Within ML-r²SCAN, C₇N₁₆O₈PtZn₁₆ [#6] (remark: without LO-TO splitting) is found to have an ω_max(Γ) of 2139 cm-1. Al₄La₂O₁₅Sr₆ [#9] was studied in ML-r²SCAN (remark: without LO-TO splitting), where its ω_max(Γ) equals 832 cm-1. AgGaS₂ [#156] was studied in ML-r²SCAN (remark: without LO-TO splitting), where its ω_max(Γ) equals 371 cm-1. Within ML-r2SCAN+U, AlFeO₆Sr₃ [#167] (remark: without LO-TO splitting) is found to have an ω_max(Γ) of 659 cm-1. Within ML-r²SCAN, GdO₆SbSr₂ [#146] (remark: without LO-TO splitting) is found to have an ω_max(Γ) of 716 cm-1. Na₂O₇W₂ [#64] was studied in ML-r²SCAN (remark: without LO-TO splitting), where its ω_max(Γ) equals 999 cm-1. Within ML-r2SCAN+rVV10, GeKLaS₄ [#4] (remark: without LO-TO splitting) is found to have an ω_max(Γ) of 425 cm-1. S₆SiSn₄ [#2] was studied in ML-r2SCAN+rVV10 (remark: without LO-TO splitting), where its ω_max(Γ) equals 519 cm-1.